Properties predicted by machine learning

cubic NdB6 (111) on cubic SrMg (100) by ML-r2SCAN+rVV10 -> work function of NdB6 minus that of SrMg 0.67 eV
cubic Na (100) on hexagonal YSi2 (10-10) by ML-r2SCAN+rVV10 -> work function of Na minus that of YSi2 -1.92 eV
cubic Nb (110) on cubic TiN (100), coincidence cell 2 by ML-r2SCAN+rVV10 -> work function of Nb minus that of TiN 1.88 eV
cubic YSe (100) on TaO (20-1) (C2/m) by ML-r2SCAN+rVV10 -> work function of YSe minus that of TaO -0.87 eV
tetragonal Sn (100) on tetragonal ZrAl3 (001) by ML-r2SCAN+rVV10 -> work function of Sn minus that of ZrAl3 -0.13 eV
hexagonal Pt2Ge (10-10) on orthorhombic ZrTe5 (010) by ML-r2SCAN+rVV10 -> work function of Pt2Ge minus that of ZrTe5 0.55 eV
cubic Pb (111) on orthorhombic Co2Si (101) by ML-r2SCAN+rVV10 -> work function of Pb minus that of Co2Si -1.16 eV
hexagonal Ta2GaC (0001) on cubic TaC (100) by ML-r2SCAN+rVV10 -> work function of Ta2GaC minus that of TaC 1.45 eV